Estimates only: a machine-learned model predicted what each named method would give, and no value below is a calculation or measurement. Some random noise has been added.

ML-predicted r2SCAN predicts the relaxed separation energy per unit area for the interface between Ta(110) and tetragonal zirconia-type ZrO2(101) containing a sheet density of 1.3e15 C atoms per cm² (remark: not checked against measurements) to be 0.3 J/m².
Applied to Cr(110) in contact with TaN-ended TaN(11-21) (ε-TaN structure) across an interface containing F at 2.9 atoms per nm² (remark: not checked against measurements), ML-predicted r2SCAN gives the work of separation (relaxed separated slabs minus the joined interface, per unit area, with the impurity on its preferred side) as 2.53 J/m².
Applied to the Bi(0001)/NiSi(210) (MnP structure) interface after the addition of 8.6 S atoms per square nanometre (remark: not checked against measurements), ML-predicted r2SCAN gives the relaxed separation work (lower of the values for leaving the impurity on the film or on the substrate) as 0.0 J/m2.
Within the ML-predicted r2SCAN+rVV10 approximation, the relaxed film-substrate work of separation for a film of Pt(001) on rutile-type RuO2(110) with B at an areal density of 5.1 nm^-2 at the interface (remark: this method has passed no lab check, and failed one on pairs that react) takes the value 2.2 J/m².
Here the work of separation (relaxed separated slabs minus the joined interface, per unit area, with the impurity on its preferred side) for NiAl(110) on C40-type VSi2(11-21) with C at a coverage of 1/2 ML where the two meet (remark: not checked against measurements) is given by ML-predicted r2SCAN as 1.8 J/m2.
Our ML-predicted r2SCAN+rVV10 estimate of the interfacial work of separation for the Rh(111)/CuAl2-type Ni2B(101) stack with Cl at 13.4 atoms per nm² between the layers (remark: this method has passed no lab check, and failed one on pairs that react) is 2.09 J/m².
Using ML-predicted r2SCAN, we find that the relaxed interfacial work of separation for an interface holding C at a coverage of 0.44 ML between TiAl(101) and anti-rutile-type Ti2N(101) (remark: not checked against measurements) is about 3.3 J/m2.
Based on ML-predicted r2SCAN, the work of adhesion (energy per area to part the interface into relaxed surfaces, leaving the impurity where the energy is lower) for the Cu(111)-on-N-ended TaN(10-12) (tungsten carbide structure) interface carrying O at 1/3 monolayer coverage (remark: not checked against measurements) is estimated at about 0.4 J/m2.
Q: What is the ML-predicted r2SCAN impurity-modified work of separation for a film of Ru(0001) on B-type pentoxide-type Nb2O5(111) with S impurities at 7.9e14 cm⁻² at the interface (remark: not checked against measurements)? A: 0.0 J/m2.
If ML-predicted r2SCAN is used for CaO(110) (rock salt structure) coated with Cd(0001), with 11.5 atoms/nm² of F at the boundary (remark: not checked against measurements), the resulting film-substrate work of separation (including relaxation, with the impurity remaining on the surface where it is more stable) is 2.3 J/m2.
Applied to the interface between Ag(001) and TaN(10-10) (tungsten carbide structure) containing 1.09 ML of Cr (remark: this method has passed no lab check, and failed one on pairs that react), ML-predicted r2SCAN+rVV10 gives the work of adhesion (energy per area to part the interface into relaxed surfaces, leaving the impurity where the energy is lower) as about 3.2 J/m2.
Based on ML-predicted r2SCAN, the impurity-modified work of separation for Cu(111) bonded to lithium metasilicate-type Li2SiO3(100) with S at an areal density of 4.0 nm^-2 in between (remark: not checked against measurements) is estimated at 0.0 J/m².
With ML-predicted r2SCAN, the interfacial work of separation for Pt(111)/B-ended ReB2(0001) (rhenium diboride structure) with F at 7.9 atoms per nm² between film and substrate (remark: not checked against measurements) is about 0.4 J/m2.
